crystal; space group; theory; spectral reflectance R(λ) at 650 nm [%]
GaPtCo2; #216; ML-r2SCAN meta-GGA; 59.9
Sn2Pd2Ba; #12; ML-r2SCAN meta-GGA; 57.6
InZr4TiN2; #187; ML-r2SCAN meta-GGA; 54.1
Al3Pt2Rh; #123; ML-r2SCAN meta-GGA; 59.2
CuSrB4; #55; ML-r2SCAN meta-GGA; 41.4
RuLaSb5; #1; ML-r2SCAN meta-GGA; 53.4
La3Y2Ag3; Immm; ML-r2SCAN meta-GGA; 57.3
Tl2AcSr; #225; ML-r2SCAN meta-GGA; 64.3
IrGa5Zn2; #194; ML-r2SCAN meta-GGA; 63.8
Ag3PdLa3; #44; ML-r2SCAN meta-GGA; 59.3
La5Rh6In; Immm; ML-r2SCAN meta-GGA; 50.8
Sn3Ag3Ca; #148; ML-r2SCAN meta-GGA; 63.5
Zn3TiSr2Ge4; #69; ML-r2SCAN meta-GGA; 51.1
Ag3SrBa2; #123; ML-r2SCAN meta-GGA; 30.0
Ag6Ta3Sr5Ge8P; #115; ML-r2SCAN meta-GGA; 48.1
Al2GaNi2; #59; ML-r2SCAN meta-GGA; 52.5
Pt12Pd3Ni7Y; #12; ML-r2SCAN meta-GGA; 68.7
Al3Pd12Nb; #123; ML-r2SCAN meta-GGA; 64.2
PdRuLa; #74; ML-r2SCAN meta-GGA; 61.4
ZrY3H4; #65; ML-r2SCAN meta-GGA; 41.4
SnInMg2N; #123; ML-r2SCAN meta-GGA; 58.3
Ir2Rh4GaIn; P4/mmm; ML-r2SCAN meta-GGA; 66.9
HoYSmSi2; #1; ML-r2SCAN meta-GGA; 47.7
Pd4FeGaMg6Ca4; #8; ML-r2SCAN meta-GGA; 68.8